{"formula": "crystalline Zr3Hf on amorphous HfSiO4 with 7 O/nm² between them", "xc": "ML-r2SCAN meta-GGA", "remark": "a learned potential made the glass; this method failed a lab check", "effective work function (EWF) [eV]": 3.9}
{"formula": "BaCa2Bi2", "sg": "Fddd", "xc": "ML-r2SCAN+rVV10", "electron effective mass [m_e]": 0.5}
{"formula": "KTlHgCl6", "sg": "P312", "xc": "ML-r2SCAN+rVV10", "effective mass of holes [m_e]": 8}
{"formula": "CdBeS2", "sg": "I-42d", "case": "Be vacancy, in the growth regime where the defect forms most readily", "xc": "ML-r2SCAN with HSE06 band edges", "remark": "further charges may be stable", "formation energy (E_F = E_g/2) [eV]": 1.4}
{"formula": "Ba2BP2F", "sg": "Pnma", "case": "evaluated at temperature T = 300 K", "xc": "ML-r2SCAN meta-GGA", "monoisotopic lattice thermal conductivity [W m⁻¹ K⁻¹]": 2.1}
{"formula": "tantalum oxyphosphate (TaO(PO4))", "sg": "Pnma", "xc": "ML-r2SCAN meta-GGA", "electron effective mass [m_e]": 1.0}
{"formula": "orthorhombic Sr3P4(010) on top of orthorhombic MoO3(100)", "xc": "ML-r2SCAN+rVV10", "remark": "this method failed a lab check", "work of separation [J m⁻²]": 1.2}
{"formula": "CaAsO3", "sg": "P1", "xc": "ML-r2SCAN meta-GGA", "effective mass of holes [m_e]": 4}